Estimates, from a fitted model

For each compound: ML-estimated work function [electron volts]; ML-estimated Young's modulus [GPa]
Cs4Si23, 3.37 120
La0.08Ca0.92B6, 2.86 220
GdCo6B9, 4.41 332
Cu1.2Ni0.8Al, 4.74 154
Sc0.92La0.08B6, 4.66 230
P0.9Cr0.1Te, 4.76 41.0
CsBi0.1Sb0.9Te2 (space group R-3m, no. 166), 4.05 30.3
Re2Br5O4, 5.39 18.1
Sc2CoNiS5, 4.98 95
KCuSeF, 4.00 37.7
NaFeP, 2.67 93
Sn3Te4, 4.98 35.4
PdCoS2, 5.13 130
BaNi1.6Ca0.4As2 (space group I4/mmm, no. 139), 3.11 80
TlBi0.53Sb0.47Te2, 4.75 49.3
Sr3Y6TiSe14, 4.20 74
RbMn2O4 (space group Fd-3m), 3.98 93
Nb0.765Al1.95Ga0.05, 4.50 245
GeH6CNF3, 5.06 19.5
GeP2Se6, 5.15 22.9
BiSb0.97Al0.03TeSe2, 5.25 48.1
Y5Au4, 3.30 71
CaNd0.92Mn2Cr0.08O6.04, 4.90 196
SmGePS5, 5.17 51
K2Cr3TeI15, 4.89 16.6
Nb3.57Ge0.43, 4.22 184
boron monoxide (BO), 5.21 100
CH6NSiBr3, 4.80 12.3
ScAl3Si3, 4.24 127
Ga2SeTe4 (space group P21/c), 5.05 45.7
La0.7Ca0.3B6, 2.63 306
In2Ag2SnO5, 5.11 88